Q: What does ML-r2SCAN+U give for Ba2SnVO6 (I4/mmm)?
A: The average phonon frequency is 307 1/cm.

Task: estimate the ML-r2SCAN+rVV10 result for GaAl2 (P-1).
Answer: average phonon frequency 182 1/cm

Task: estimate the ML-r2SCAN meta-GGA result for Gd5Fe3O12 (I212121).
Answer: average phonon frequency 314 1/cm

Task: estimate the ML-r2SCAN+rVV10 result for ordered Cd0.5Zn0.5I2 (I4_1cd).
Answer: average phonon frequency 89 1/cm

Task: estimate the ML-r2SCAN+rVV10 result for TlHoS2 (R-3m).
Answer: average phonon frequency 146 1/cm

Q: What does ML-r2SCAN meta-GGA give for RaRuO3 (P63/mmc)?
A: The average phonon frequency is 288 1/cm.

Task: estimate the ML-r2SCAN meta-GGA result for Li4TaNb3S12 (R3).
Answer: average phonon frequency 232 1/cm

Q: What does ML-r2SCAN+rVV10 give for K2GeTe2Se (Cmc2_1)?
A: The average phonon frequency is 111 1/cm.

Q: What does ML-r2SCAN meta-GGA give for CaY2S4 (Pnma)?
A: The average phonon frequency is 194 1/cm.

Task: estimate the ML-r2SCAN+U result for RaLu(AsO4)2 (C2/m).
Answer: average phonon frequency 350 1/cm

Q: What does ML-r2SCAN meta-GGA give for SrSc3Al9Ga4 (P1)?
A: The average phonon frequency is 200 1/cm.

Task: estimate the ML-r2SCAN meta-GGA result for RaTaO3 (Pm-3m).
Answer: average phonon frequency 295 1/cm

Q: What does ML-r2SCAN meta-GGA give for InGeF7 (P21)?
A: The average phonon frequency is 316 1/cm.

Q: What does ML-r2SCAN+U give for ordered Mg0.5Cd0.5GeO3 (P-1)?
A: The average phonon frequency is 386 1/cm.

Task: estimate the ML-r2SCAN meta-GGA result for NiGa2SbSe2 (I-4m2).
Answer: average phonon frequency 152 1/cm

Task: estimate the ML-r2SCAN meta-GGA result for MgBeTe2 (I-42d).
Answer: average phonon frequency 213 1/cm

Task: estimate the ML-r2SCAN+rVV10 result for C8H4LiB4NiS4 (P42/mmc).
Answer: average phonon frequency 817 1/cm

Q: What does ML-r2SCAN meta-GGA give for Ag2Ta4O11 (Cc)?
A: The average phonon frequency is 333 1/cm.

Q: What does ML-r2SCAN+U give for CoCrO3 (P-1)?
A: The average phonon frequency is 424 1/cm.

Task: estimate the ML-r2SCAN meta-GGA result for Ca2Sn (Fm-3m).
Answer: average phonon frequency 130 1/cm

Task: estimate the ML-r2SCAN meta-GGA result for ZrMnCoGe (P4/m).
Answer: average phonon frequency 173 1/cm

Q: What does ML-r2SCAN meta-GGA give for Mn2SiSe4 (Pnma)?
A: The average phonon frequency is 169 1/cm.

Q: What does ML-r2SCAN meta-GGA give for ScAl3Zn3Cd3Se12 (P-1)?
A: The average phonon frequency is 162 1/cm.

Task: estimate the ML-r2SCAN meta-GGA result for LiErO2 (C2/c).
Answer: average phonon frequency 314 1/cm